Compound & Space group & Method & Electronic permittivity \\
\hline
Ba2CoO3 & C2/c & ML-r²SCAN+U and HSE06 & 4.1 \\